Surrogate-model predictions

ML-HSE06 predicts that substitutional Mg on the Ga sublattice paired with a missing N atom in wurtzite GaN has a neutral complex dissociation energy of 3.9 eV.

ML-estimated HSE06 predicts that a B atom occupying a Ga site next to an In vacancy in CuAu-I ordered InGaAs2 [P-4m2] (an ordered alloy) has a binding energy (positive if they attract) (B_Ga(0) + v_In(-2) → B_Ga–v_In(-2)) of 0.07 eV.

ML-predicted HSE06 gives one Co atom in an interstitial position and a single Mo atom replacing Ca on neighbouring sites in fluorite CaF2 an association energy for Mo_Ca(0) + Co_i(0) → Mo_Ca–Co_i(0) of 1.17 eV.

surrogate HSE06 predicts that substitutional Pd on the Si site and one F atom in an interstitial position side by side in diamond cubic Si has a stabilization energy of the pair in Pd_Si(0) + F_i(+1) → Pd_Si–F_i(+1) of 0.81 eV.

estimated HSE06 predicts that Mg occupying one Zn site and C substituting for O side by side in B4 ZnO has a binding energy of the +4 complex of 0.02 eV.

surrogate HSE06 gives Sb on Si's site next to interstitial Co in 4H-SiC a pair binding energy (Sb_Si(+1) + Co_i(+1) → Sb_Si–Co_i(+2)) of -0.55 eV.

ML-HSE06 predicts that a complex of a single Si vacancy and As on the Ge sublattice at nearest-neighbour separation in zinc-blende SiGe [F-43m] (an ordered alloy) has a binding energy (positive if they attract) (As_Ge(+1) + v_Si(-3) + e⁻ → As_Ge–v_Si(-3)) of 1.64 eV.

estimated HSE06 predicts that the nearest-neighbour pair of the Cu interstitial and Y on the Ti sublattice in anatase TiO2 has a binding energy (positive if they attract) (between neutral defects) of 2.81 eV.

ML-predicted HSE06 predicts that the Si_Hf-Co_i complex in monoclinic HfO2 [P21/c] has a binding energy of the pair in charge state +1 of 1.09 eV.

ML-predicted HSE06 predicts that Sc on Hf's site next to Ta on Zr's site in Hf0.5Zr0.5O2 in hafnia's polar orthorhombic form, with Hf and Zr in alternate (001) planes has a neutral-state association energy of 4.24 eV.

ML-HSE06 gives S on O's site next to S on O's site in cassiterite (SnO2) a binding energy of the pair in charge state +6 of 0.07 eV.

ML-HSE06 predicts that the first-neighbour pair formed by an interstitial Ni atom and a single Sb atom replacing La in rhombohedral LaAlO3 [R-3c] has a charge-neutral pair binding energy of 1 eV.